Crystal	Space group	Theory	Direct absorption coefficient at 589 nm [per μm]
Fr4CaMgFe2Cl12	P2/c, no. 13	ML-r2SCAN+rVV10 shifted to the HSE06 gap	0.0
SrLaF5	C2/c	ML-r2SCAN shifted to the HSE06 gap	0.0
Ba13NdCrSe12S3	P-1, no. 2	ML-r2SCAN shifted to the HSE06 gap	0.5
Rb2MnCr2Se6	C2/m, no. 12	ML-r2SCAN+rVV10 shifted to the HSE06 gap	19.6
C6H6ClN3O2	Pc	ML-r2SCAN+rVV10 shifted to the HSE06 gap	0.0
Cs3AlGe2O7	C2/c, no. 15	ML-r2SCAN+U+rVV10 shifted to the HSE06 gap	0.0
CsI2	I4/mmm	ML-r2SCAN+rVV10 shifted to the HSE06 gap	2.4
TlAc2PaS6	R3	ML-r2SCAN+rVV10 shifted to the HSE06 gap	0.0